Estimated by a model fitted to DFT

{"formula": "Pbcn V2C(010) on P6/mmm ThIr5(11-21)", "xc": "ML-predicted r²SCAN+rVV10", "work of separation W_sep [J/m^2]": 5.56}
{"formula": "orthorhombic BaZnOS(110) deposited on hexagonal InN(10-10)", "xc": "ML-predicted r²SCAN+rVV10", "work of separation W_sep [J/m^2]": 1.64}
{"formula": "rhombohedral KErS2(10-14) deposited on tetragonal Ba2ZnN2(001)", "xc": "ML-predicted r²SCAN+rVV10", "work of separation W_sep [J/m^2]": 0.99}
{"formula": "Ta(110) bonded to HfGeO4(112)", "xc": "ML-predicted r²SCAN+rVV10", "remark": "this method failed a lab check: a work of adhesion's change between two substrates", "work of separation W_sep [J/m^2]": 3.09}